magnesium cadmium beryllium telluride Mg₂CdBe₂Te₅ (I4̄m2) by ML-r2SCAN => r2SCAN high-frequency relative permittivity 6.25
MgB2C2 (Pnnm) by ML-r2SCAN => electronic dielectric constant 7.59
sodium calcium palladium oxide Na₂CaPd₂O₆ (C2/m) by ML-r2SCAN => r2SCAN high-frequency relative permittivity 5.44
nickel chromium vanadium oxide Ni₂CrV₃O₈ (R3̄) by ML-r²SCAN+U and HSE06 => electronic dielectric constant 5.22
MgCd₂Cu₄Se₃S₂ (P2₁) by ML-HSE06 => electronic dielectric constant 6.58
chromium niobium oxide CrNbO₄ (I4̄m2) by ML-HSE06 => electronic dielectric constant 4.94
MoO3 (R3) by ML-r²SCAN+U => electronic dielectric constant 5.07
yttrium indium nitride YIn₃N₄ (Pmn2₁) by ML-r2SCAN => electronic dielectric constant 6.96
Hf3SiGe2S12 (P-4m2) by ML-HSE06 => electronic dielectric constant 6.46
Na₂TiGeO₄ (Pc) by ML-HSE06 => electronic dielectric constant 3.24
Ti₆Al₄Ga₆Pd₄Se₁₀O₂₅ (P1̄) by ML-r2SCAN => electronic dielectric constant 7.39
Li2AgSb (Cmcm) by ML-r2SCAN => electronic dielectric constant 13.1
CsMnIrH6 (P3m1) by ML-r2SCAN => r2SCAN high-frequency relative permittivity 3.71
strontium silver vanadium oxide Sr₂AgV₃O₁₀ (I4̄m2) by ML-r2SCAN => r2SCAN high-frequency relative permittivity 3.79
potassium yttrium sulfide KYS₂ (Fd3̄m) by ML-r2SCAN => electronic dielectric constant 4.52
CaAsO₃ (P1̄) by ML-r²SCAN+U => electronic dielectric constant 3.11
Pt2ZrO6 (I41/amd) by ML-r²SCAN0 => electronic dielectric constant 5.52
Cs₂Rb₄Li₃Tl₃F₁₈ (P1̄) by ML-HSE06 => electronic dielectric constant 2.21
KNaTeF₆ (P312) by ML-HSE06 => electronic dielectric constant 2.04
YbNbO4 (Pnc2) by ML-HSE06 => electronic dielectric constant 4.37
K4SiHg2PoAs2Se6 (P1) by ML-HSE06 => electronic dielectric constant 5.63
MnInAsO₅ (P4/nmm) by ML-HSE06 => electronic dielectric constant 3.38
Pb₂(HF₂)(AsF₆)F₂ (P1̄) by ML-HSE06 => electronic dielectric constant 2.57
Ba3Si2Al6O16 (P-1) by ML-HSE06 => electronic dielectric constant 2.64